# Predictions of a model fitted to DFT for real and hypothetical materials (not first-principles results)

According to an ML model of a dielectric-dependent hybrid+SOC, the β-AlGaO3/β-(AlxGa1−x)2O3 (x = 0.375) heterojunction, strained to β-Al1.5In0.25Ga0.25O3 (001) (remark: this method failed a lab check) has a band offset CBM(β-Al0.75Ga1.25O3) − CBM(β-AlGaO3) of -0.29 eV.

According to ML-DFT (r2SCAN), MgIn2S4 (magnesium indium sulfide) [P4_122] has a hole effective mass mh* of 1.42 m_0.

At the ML-DFT-PBEsol level, CsSc26C20(210) surface [Fm-3m] shows a workfunction of 3.08 eV.

At the ML-DFT (r2SCAN) level, SrCu6Si7W3 [P-6m2] shows an E_form of -0.11 eV/atom.

According to ML-r2SCAN+rVV10, a two-layer CrSbS4 slab (remark: this method failed a lab check) has a work of separation W_sep of 0.272 J/m2.

According to ML-DFT (r2SCAN), Li6MgO4 [Cmcm] has an E_form of -2.09 eV/atom.

At the ML-HSE06+SOC level, the In0.5625Al0.25Ga0.1875As/InxAl1−xP (x = 0.75) heterojunction, strained to InAs0.5P0.5 (001) (remark: this method failed a lab check) shows a band offset VBM(In0.5625Al0.25Ga0.1875As) − VBM(In0.75Al0.25P) of 0.29 eV.

According to ML-r2SCAN+rVV10, PbDyCuSe3(100) surface [Pnma] has a surface energy γ of 0.55 J/m2.

At the ML-HSE06+SOC level, the InxGa1−xAs (x = 0.0625)/InN heterojunction, strained to GaSb (001) (remark: this method failed a lab check) shows a band offset CBM(InN) − CBM(In0.0625Ga0.9375As) of -0.29 eV.

According to ML-r2SCAN with HSE06 band edges, a sulfur antisite on the germanium site in Pb3GeS4 [Pm] (remark: further charges may be stable) has a (1-/0) defect level above the top of the valence band of 0.61 eV.

At the ML-r2SCAN+rVV10 level, the (001) surface of TlInPo2 [I4/mcm] shows an ionization energy of 4.57 eV.

At the ML-r2SCAN+rVV10 level, a-Y2O3-Ga2O3 (47 mol% Ga2O3, balance Y2O3) (remark: a learned potential made the glass) shows a Young's modulus E of 109 GPa.

According to ML-DFT (r2SCAN), Co17Mo12Pt3Au2 [R3m] has a plasma frequency of 2.16 eV.

At the ML-r2SCAN+rVV10 level, Ca4CuHf3O12 [P-1] shows a rigidity modulus of 85 GPa.

According to ML-r2SCAN+rVV10, a two-layer AgCrP2Se6 slab (remark: this method failed a lab check) has a work of separation W_sep of 0.263 J/m2.

At the ML-DFT (r2SCAN) level, CdZn3CrON4 [P1] shows a static dielectric constant κ of 15.4.

At the ML-DFT (r2SCAN) level, LaSiSb(021) surface [Cmcm] shows a workfunction of 4.35 eV.

At the ML model of the study of adsorption in HSE06+D4 (starting from r2SCAN's structures) level, Hf4InGe3Pt4(011) surface [P2/c] shows an adsorption energy of oxygen from HSE06 with the D4 dispersion correction of -1.77 eV.

According to ML-DFT (r2SCAN), YCuMg30O32 [P4/mmm] has an E_form of -2.91 eV/atom.

According to ML-r2SCAN+rVV10, NbClF8 [Pcca] has an electron effective mass of 8.8 m_0.

According to ML-TASK, Fr7MnAs7Br7F23 [C2/m] has a predicted band gap of 3.47 eV.

At the ML-DFT (r2SCAN) level, Fe70Co21Nb9 metallic glass (remark: a learned potential made the glass) shows an energy of formation ΔEf of 0.10 eV/atom.

According to ML-r2SCAN+rVV10 with HSE06 band edges, Au(001) on wurtzite-type GaN(10−10) has a Schottky barrier height for electrons of 1.61 eV.

At the ML-DFT (r2SCAN) level, Hf67Y26B7 metallic glass (remark: a learned potential made the glass) shows an energy of formation ΔEf of 0.12 eV/atom.

According to ML-DFT (r2SCAN), the Au3Cu/AlSb(001) contact has an energy per unit interface area of 0.10 J/m2.

According to ML-hybrid DFT (HSE06), Mg2BiAs [P63/mmc] has a predicted band gap of 0.00 eV.

According to ML-r2SCAN+rVV10, SrZn2F6(2-1-12) surface [P-31m] has a surface energy γ of 0.67 J/m2.

At the ML-DFT (r2SCAN) level, SrMgCu2 [R-3m] shows a plasma frequency of 5.64 eV.

At the ML-DFT (r2SCAN) level, GaZn5 [I4/mcm] shows an E_form of 0.07 eV/atom.

According to ML-DFT (r2SCAN), a-Si0.63Sc0.37O1.06N0.5 (remark: a learned potential made the glass) has a predicted bandgap with tail states of 3.18 eV.

According to ML-hybrid DFT (HSE06), Ca2CuH5 [Ama2] has a predicted band gap of 2.64 eV.

At the ML-hybrid DFT (HSE06) level, CsCSeO3F3(10-11) surface [R-3] (from the bulk band edges) shows an ionization energy of 7.80 eV.